{"compound": "monoclinic Cs2Tl2Se2S", "space_group": "C2/m", "method": "ML-r2SCAN+rVV10", "predicted direct gap E_g,dir with spin-orbit coupling included [eV]": 0.7}
{"compound": "tetragonal RaMn2Sb2", "space_group": "I4/mmm", "method": "ML-HSE06 hybrid DFT", "predicted direct gap E_g,dir with spin-orbit coupling included [eV]": 0.8}
{"compound": "monoclinic Ba3As2Cl2", "space_group": "C2/m", "method": "ML-r2SCAN+rVV10", "predicted direct gap E_g,dir with spin-orbit coupling included [eV]": 0.9}
{"compound": "monoclinic Hf3H6AuIN2S", "space_group": "P2_1/c", "method": "ML-HSE06 hybrid DFT", "predicted direct gap E_g,dir with spin-orbit coupling included [eV]": 2.2}
{"compound": "trigonal WNiSeS3", "space_group": "P3m1", "method": "ML-r2SCAN+rVV10", "predicted direct gap E_g,dir with spin-orbit coupling included [eV]": 0.6}
{"compound": "monoclinic Rb2BiNpTe4", "space_group": "P2/m", "method": "ML-HSE06 hybrid DFT", "predicted direct gap E_g,dir with spin-orbit coupling included [eV]": 1.1}
{"compound": "monoclinic NbOBr3", "space_group": "C2", "method": "ML-GW (G0W0 from r2SCAN)", "predicted direct gap E_g,dir with spin-orbit coupling included [eV]": 3.5}
{"compound": "tetragonal CaRh3O4I3", "space_group": "I4mm", "method": "ML-HSE06 hybrid DFT", "predicted direct gap E_g,dir with spin-orbit coupling included [eV]": 1.5}